Machine-learning estimates, not calculations

Q: What does ML-predicted r²SCAN+rVV10 give for NdSe(100) with a ZrH2(101) overlayer?
A: The work of separation is 1.2 J/m².

Q: What does ML-predicted r²SCAN+rVV10 give for Pm-3m ErMg(100) on P42/mnm CrO2(110)?
A: The work of separation is 4.76 J/m².

Q: What does ML-predicted r²SCAN+rVV10 give for PaIr3(100) with an YbSi2(11-20) overlayer?
A: The work of separation is 4.98 J/m².

Task: estimate the ML-predicted r²SCAN+rVV10 result for TaRu(101) with a BaMoO3(100) overlayer.
Answer: work of separation 3.13 J/m²

Q: What does ML-predicted r²SCAN+rVV10 give for YScO3(110) with a tetragonal MoO2(100) overlayer (remark: this method failed a lab check: work of separation)?
A: The work of separation is 1.6 J/m².

Task: estimate the ML-predicted r²SCAN+rVV10 result for Cmc21 Cs2S3(010) on Fm-3m LiCl(100).
Answer: work of separation 0.23 J/m²

Q: What does ML-predicted r²SCAN+rVV10 give for SrSn(010) with a Ni2B(101) overlayer?
A: The work of separation is 1.9 J/m².

Q: What does ML-predicted r²SCAN+rVV10 give for TmAu(110) with a Mo5Ge3(110) overlayer?
A: The work of separation is 2.92 J/m².

Q: What does ML-predicted r²SCAN+rVV10 give for RbTbSe2(0001) with an In2Ge2O7(010) overlayer?
A: The work of separation is 0.59 J/m².

Q: What does ML-predicted r²SCAN+rVV10 give for BaMgF4(010) with a tetragonal BaTiO3(100) overlayer?
A: The work of separation is 1.07 J/m².

Task: estimate the ML-predicted r²SCAN+rVV10 result for YNi2(100) with an YB4(001) overlayer.
Answer: work of separation 4.71 J/m²

Task: estimate the ML-predicted r²SCAN+rVV10 result for ZrSe3(001) with a hexagonal MoS2(0001) overlayer.
Answer: work of separation 0.32 J/m²

Task: estimate the ML-predicted r²SCAN+rVV10 result for NbBO4(100) with an Ag(110) overlayer (remark: this method failed a lab check: work of separation).
Answer: work of separation 0.81 J/m²

Q: What does ML-predicted r²SCAN+rVV10 give for SnTe(111) with a MoSi2(110) overlayer (remark: this method failed a lab check: work of separation)?
A: The work of separation is 1.16 J/m².

Task: estimate the ML-predicted r²SCAN+rVV10 result for AgMg(110) on a Sn-terminated SrSnO3(010) substrate (remark: this method failed a lab check: a work of adhesion's change between two substrates).
Answer: work of separation 2.11 J/m²

Task: estimate the ML-predicted r²SCAN+rVV10 result for GeS(001) with an YGa2(0001) overlayer (remark: this method failed a lab check: work of separation).
Answer: work of separation 2.48 J/m²